1. BaSrGa2N2 (P3m1): ML-r2SCAN unscreened plasma frequency 2.46 eV
2. Sc2PdSi3 (Pmmn): ML-r2SCAN unscreened plasma frequency 3.06 eV
3. YMn3B2 (P6/mmm): ML-r2SCAN unscreened plasma frequency 3.80 eV
4. CaHf12Sc3Ni8Ir24 (Cmmm): ML-r2SCAN unscreened plasma frequency 2.89 eV